Estimates, from a fitted model

For each compound: ML-estimated band gap [eV]; ML-estimated dielectric constant; ML-estimated linear thermal expansion coefficient [10⁻⁶/K]; ML-estimated volume modulus [GPa]; ML-estimated total thermal conductivity [W/(m K)]
NbCu₃Te₀.₀₅S₃.₉₅ = 2.54, 6.2, 12, 43.0, 3.75
Ti0.85Mn0.15O2 = 2.57, 53, 7.9, 196, 3.90
Rh7Ba3O15 = 0.85, 15.9, 9, 135, 3.61
AgSmSn0.8Ge0.2S4 = 1.94, 15.4, 11, 57, 0.74
ZnPtS2 = 1.49, 12.8, 8, 83, 8.9
Ga₈Bi₂S₁₅ = 2.37, 15.6, 10, 37.7, 1.10
Na6PdO5 = 1.79, 9.1, 25, 58, 2.88
Ni₀.₉₆Mg₀.₀₄O = 3.81, 11.8, 11, 191, 19.9
Li₀.₀₈Ag₀.₉₂GaSe₂ = 1.84, 9.8, 7.4, 51, 0.76
Cd₃Ga₂O₆ = 2.63, 11.8, 6.7, 141, 7.3
Na2Sn(SiS3)2 = 2.68, 12.2, 18, 24.1, 1.10
Mn₀.₃Cu₂.₇NO₀.₃₉₆ = 1.21, 13.2, 11, 125, 2.46
Ta₃Zr₃Hg₆N₁₃ = 1.78, 34.2, 6.8, 125, 3.55
EuCdSnS₄ = 2.22, 11.7, 11, 43.5, 1.27
monoclinic Ba₂HfMoO₆ (C2/m, monoclinic) = 1.16, 23.3, 7.7, 171, 4.70
Mn₀.₅₅Zn₀.₄₅SiN₂ = 3.75, 10.4, 5.1, 197, 10.7